# A fitted model's guesses for possibly hypothetical materials (not calculations)

Crystal	Space group	Functional	Result
N17Zn5	No. 10	ML-DFT (PBEsol)	density ρ 3.35 g/cm3
ordered W0.75Mo0.25Se0.5S1.5	No. 156	ML-r²SCAN+rVV10 shifted to the HSE06 gap	birefringence in the long-wavelength limit 0.73
Y2MnIn6Sn2	No. 123	ML-DFT (r2SCAN)	color coordinate L* 85.7
HfIrAl	P-62m	ML-DFT (r2SCAN)	position of the reflectivity dip 663 nm
NiIrNb2O8	No. 35	ML-r²SCAN+U	magnetisation μ0M 0.046 T
ErCoRh	No. 62	ML-DFT (r2SCAN)	R at λ = 450 nm 55.4 %
Ta2BiSb3	No. 194	ML-DFT (r2SCAN)	lowest bulk plasmon energy 17.8 eV
NbAu	P4/nmm	ML-DFT (r2SCAN)	lattice vibrational free energy at 298 K -42 meV per atom